Output of a DFT surrogate:

Ge/a-Sm<sub>0.8</sub>Sn<sub>0.2</sub>O<sub>1.37</sub>N<sub>0.15</sub> interface / ML-r²SCAN with hybrid band edges (remark: a learned potential made the glass; this method failed a lab check; 4f levels left out) / conduction-band offset ΔE<sub>c</sub> (Sm<sub>0.8</sub>Sn<sub>0.2</sub>O<sub>1.37</sub>N<sub>0.15</sub> relative to Ge) 1.71 eV
monolayer InSe on Pb(100) / ML-r²SCAN+rVV10 with HSE06 band edges (remark: this method failed a lab check) / electron injection barrier 0.14 eV
Cd/BAs(001) Schottky junction / ML-r2SCAN meta-GGA / interfacial energy 0.48 J/m^2
monoclinic Fe<sub>3</sub>Ba<sub>2</sub>O<sub>9</sub> (#4) / ML-r²SCAN+U / average electron effective mass 4.6 mₑ
rhombohedral WPuO<sub>6</sub> (#148) / ML-HSE06, on the structure from r²SCAN+U / ion-clamped dielectric constant from the HSE06 hybrid functional 6.37
triclinic CdZn<sub>2</sub>BeBa<sub>10</sub>P<sub>14</sub> (#2), absolute temperature 300 K / ML-r²SCAN+rVV10 / κ<sub>L</sub> (isotopically pure) 1.42 W m-1 K-1
orthorhombic ZnAgPS<sub>4</sub> (#33), H<sub>i</sub>, under the most favorable growth conditions for the defect / ML-r²SCAN with HSE06 band edges (remark: further charges may be stable) / formation energy ΔE<sub>f</sub> with the Fermi level at the center of the bandgap 1.75 eV
Pm-3m LaZn(100) deposited on P6<sub>3</sub>cm YInO<sub>3</sub>(11-20) / ML-r²SCAN+rVV10 with HSE06 band edges (remark: this method failed a lab check) / electron injection barrier -0.05 eV
1T-TaSe<sub>2</sub>/BiOI monolayer contact / ML-r²SCAN+rVV10 with HSE06 band edges (remark: this method failed a lab check) / electron injection barrier 0.20 eV
HfN(001) (rock salt type) covered by Pd(111) / ML-r²SCAN+rVV10 (remark: this method failed a lab check) / work of separation 4.10 J/m^2
amorphous Hf0.8Mg0.2O1.54N0.17 on GaN / ML-r²SCAN with hybrid band edges (remark: a learned potential made the glass; this method failed a lab check) / conduction-band offset ΔE<sub>c</sub> (Hf<sub>0.8</sub>Mg<sub>0.2</sub>O<sub>1.54</sub>N<sub>0.17</sub> relative to GaN) 1.63 eV
orthorhombic TePt<sub>8</sub>In<sub>2</sub> (#71) / ML-r2SCAN meta-GGA / Drude plasma frequency 3.47 eV
orthorhombic Au<sub>5</sub>Ba<sub>2</sub>Si<sub>3</sub> (#72) / ML-r2SCAN meta-GGA / predicted electronic band gap 0.00 eV
Cr(110) on B-ended ReB2(0001) (rhenium diboride structure) / ML-r²SCAN+rVV10 (remark: this method failed a lab check) / work of separation 4.34 J/m^2
tetragonal V<sub>7</sub>TaGa<sub>8</sub>Ba<sub>16</sub>O<sub>48</sub> (#107) / ML-r2SCAN meta-GGA / bulk modulus B 133 GPa
β-(In<sub>0.25</sub>Ga<sub>0.75</sub>)<sub>2</sub>O<sub>3</sub>/β-(Al<sub>0.375</sub>Ga<sub>0.625</sub>)<sub>2</sub>O<sub>3</sub>, (010) orientation, at the in-plane lattice constant of β-Al<sub>1.5</sub>Ga<sub>0.5</sub>O<sub>3</sub> / an ML model of a dielectric-dependent hybrid + SOC (remark: this method failed a lab check) / band offset VBM(β-In<sub>0.5</sub>Ga<sub>1.5</sub>O<sub>3</sub>) − VBM(β-Al<sub>0.75</sub>Ga<sub>1.25</sub>O<sub>3</sub>) 0.12 eV
orthorhombic TaBiO<sub>4</sub> (#52), Re<sub>Ta</sub> / an ML model of the study of a defect (r²SCAN, against HSE06's band edges) (remark: further charges may be stable) / formation energy of the defect with the Fermi level at mid-gap, under growth conditions that favour it 0.31 eV
monoclinic RuZnLi<sub>4</sub>O<sub>6</sub> (#5) / ML-HSE06 hybrid DFT / predicted electronic band gap 0.55 eV
Nb3Ir on SiGe(001) / ML-r²SCAN with HSE06 band edges (remark: this method failed a lab check) / electron injection barrier 0.57 eV
RhPb<sub>2</sub>/6H-SiC(0001) Schottky junction / ML-r2SCAN meta-GGA / interfacial energy 1.16 J/m^2
In<sub>0.8125</sub>Ga<sub>0.1875</sub>As<sub>0.5</sub>P<sub>0.5</sub>/AlAs<sub>0.125</sub>P<sub>0.25</sub>Sb<sub>0.625</sub>, (001) orientation, at the in-plane lattice constant of InP / ML-HSE06 + SOC (remark: this method failed a lab check) / band offset VBM(In<sub>0.8125</sub>Ga<sub>0.1875</sub>As<sub>0.5</sub>P<sub>0.5</sub>) − VBM(AlAs<sub>0.125</sub>P<sub>0.25</sub>Sb<sub>0.625</sub>) -0.24 eV
monoclinic Ca(BrO<sub>3</sub>)<sub>2</sub>·H<sub>2</sub>O (#14), (100) surface / ML-r2SCAN meta-GGA / *CH<sub>3</sub> adsorption energy ΔE from r2SCAN 1.27 eV
BaCdAsF (P4/nmm) / ML-PBEsol+U (remark: without LO-TO splitting) / highest phonon wavenumber at q = 0 (without LO–TO splitting) 241 cm⁻¹
Mn9Cr6CuPd2 (Imm2) / ML-r2SCAN meta-GGA / bulk modulus B 96 GPa